Rough figures, taken from calculations and perturbed at random.

In approximate hybrid DFT (HSE06), the relative energy when substituting for Ge in the first Ge atomic layer (main interface site = 0) associated with Mg in place of Ge at the interface of GaAs on Ge(110) (1.46×10¹⁴ per cm²) is about 0.0 eV.
The entry for a H interstitial neighboring a Ge atom occupying a La lattice site in hexagonal lanthana records the approximate hybrid DFT (HSE06) metastable trap depth E_c − E_t (+/2+) as about 1.58 eV.
Note on S on O's site next to Zr on Ga's site in beta-Ga2O3 (C2/m): pairing energy for neutral pair from neutral constituents (energy cost of separating the pair) with approximate hybrid DFT (HSE06) is -0.64 eV.
For reference, the approximate hybrid DFT (HSE06) pairing energy for neutral pair from neutral constituents (energy cost of separating the pair) for a Ge vacancy neighboring a Si atom occupying a Ge lattice site in tetragonal germania (remark: the host may rearrange around Si_Ge–v_Ge(0); Si_Ge–v_Ge can rearrange into a lower defect; v_Ge(0) can rearrange into a lower defect; the host may rearrange around v_Ge(0); v_Ge can rearrange into a lower defect) is about -0.29 eV.
The interface segregation energy E_seg with respect to bulk Ge obtained with approximate DFT (r2SCAN) for Bi_Ge or Bi_Si at the Ge/Si(110) interface (0.8×10¹⁴/cm²) is about 0.0 eV.
